ML-r²SCAN with HSE06 band edges gives a Zr/6H-SiC(0001) Schottky contact (remark: this method failed a lab check) an electron barrier of 0.87 eV.
ML-r²SCAN with HSE06 band edges gives a Ti2Pd/BP(001) Schottky contact (remark: this method failed a lab check) an electron barrier of 0.84 eV.
ML-r²SCAN with HSE06 band edges gives a ScPd2Ga/Si(110) Schottky contact (remark: this method failed a lab check) an electron barrier of 0.46 eV.
ML-r²SCAN with HSE06 band edges predicts that a PtTe2/GaN(10-10) Schottky contact (remark: this method failed a lab check) has an electron barrier of 1.36 eV.
ML-r²SCAN with HSE06 band edges gives an AuSb2/c-BN(001) Schottky contact (remark: this method failed a lab check) an electron barrier of 3.14 eV.
ML-r²SCAN with HSE06 band edges gives a Re2P/ZnO(0001) Schottky contact (remark: this method failed a lab check) an electron barrier of -0.11 eV.
ML-r²SCAN with HSE06 band edges gives a PtSn2/ZnO(000-1) Schottky contact (remark: this method failed a lab check) an electron barrier of 0.44 eV.
ML-r²SCAN with HSE06 band edges predicts that a ScB12/AlN(10-10) Schottky contact (remark: this method failed a lab check) has an electron barrier of 2.33 eV.
ML-r²SCAN with HSE06 band edges predicts that a PtTe2/Ge(100) Schottky contact (remark: this method failed a lab check) has an electron barrier of 0.57 eV.
ML-r²SCAN with HSE06 band edges gives a Ba/AlN(000-1) Schottky contact (remark: this method failed a lab check) an electron barrier of 3.43 eV.
ML-r²SCAN with HSE06 band edges gives a ScGa/Cd2SeTe(110) Schottky contact (remark: this method failed a lab check) an electron barrier of -0.37 eV.
ML-r²SCAN with HSE06 band edges predicts that Er5Ga3 on O-terminated diamond(001) (remark: this method failed a lab check; 4f levels left out) has an electron barrier of 3.69 eV.
ML-r²SCAN with HSE06 band edges predicts that an ErGa2/Ge(111) Schottky contact (remark: this method failed a lab check; 4f levels left out) has an electron barrier of 0.38 eV.
ML-r²SCAN with HSE06 band edges gives a Nb3Rh/InAs(100) Schottky contact (remark: this method failed a lab check) an electron barrier of -0.36 eV.
ML-r²SCAN with HSE06 band edges gives a MgB2/Si(111) Schottky contact (remark: this method failed a lab check) an electron barrier of 0.50 eV.
ML-r²SCAN with HSE06 band edges gives a Hf2Pd/α-Ga2O3(0001) Schottky contact (remark: this method failed a lab check) an electron barrier of -0.05 eV.
ML-r²SCAN with HSE06 band edges predicts that LaB6 on H-terminated diamond(001) (remark: this method failed a lab check) has an electron barrier of 4.30 eV.
ML-r²SCAN with HSE06 band edges gives a V/ZnO(000-1) Schottky contact (remark: this method failed a lab check) an electron barrier of -0.06 eV.
ML-r²SCAN with HSE06 band edges gives a PtZn/c-BN(110) Schottky contact (remark: this method failed a lab check) an electron barrier of 2.63 eV.
ML-r²SCAN with HSE06 band edges gives a ScPt3/H-terminated diamond(100) Schottky contact (remark: this method failed a lab check) an electron barrier of 4.80 eV.
ML-r²SCAN with HSE06 band edges gives VSn2 on Cd2SeTe(001) (remark: this method failed a lab check) an electron barrier of 0.06 eV.
ML-r²SCAN with HSE06 band edges predicts that a Ni2In3/6H-SiC(0001) Schottky contact (remark: this method failed a lab check) has an electron barrier of 1.05 eV.
ML-r²SCAN with HSE06 band edges gives VGe2 on Ge(110) (remark: this method failed a lab check) an electron barrier of 0.63 eV.
ML-r²SCAN with HSE06 band edges gives a ScAl3/Si(111) Schottky contact, with interfacial N (remark: this method failed a lab check) an electron barrier of 0.36 eV.
ML-r²SCAN with HSE06 band edges gives an AuCu3/AlGaN2(000-1) Schottky contact (remark: this method failed a lab check) an electron barrier of 3.03 eV.
ML-r²SCAN with HSE06 band edges predicts that an In/GaSb(100) Schottky contact (remark: this method failed a lab check) has an electron barrier of 0.46 eV.
ML-r²SCAN with HSE06 band edges gives a Zr5Si3/diamond(111) Schottky contact (remark: this method failed a lab check) an electron barrier of 4.05 eV.
ML-r²SCAN with HSE06 band edges predicts that a Ti2Pd3/diamond(110) Schottky contact (remark: this method failed a lab check) has an electron barrier of 4.29 eV.
ML-r²SCAN with HSE06 band edges predicts that an Au2Bi/6H-SiC(0001) Schottky contact (remark: this method failed a lab check) has an electron barrier of 1.28 eV.
ML-r²SCAN with HSE06 band edges predicts that a Ni2P/InP(110) Schottky contact (remark: this method failed a lab check) has an electron barrier of 0.30 eV.
ML-r²SCAN with HSE06 band edges gives a Ti5Si3/H-terminated diamond(111) Schottky contact (remark: this method failed a lab check) an electron barrier of 4.83 eV.
ML-r²SCAN with HSE06 band edges predicts that an Y3Si5/AlGaN2(000-1) Schottky contact (remark: this method failed a lab check) has an electron barrier of 1.17 eV.